Machine-learning estimates, not calculations

| Formula | Method | Remark | Ideal work of separation (W_sep) [J/m²] |
|---|---|---|---|
| ZrMo2(110) with a Cd(0001) overlayer | surrogate r2SCAN+rVV10 | - | 2.8 |
| ScS(100) with a BaAg5(11-21) overlayer | surrogate r2SCAN+rVV10 | - | 0.9 |
| Pm-3m FeNi3(110) on P63/mmc Pt2B(0001) | surrogate r2SCAN+rVV10 | - | 3.7 |
| PtS(101) with a Fe3Al(110) overlayer | surrogate r2SCAN+rVV10 | this method failed a lab check: work of separation | 2.8 |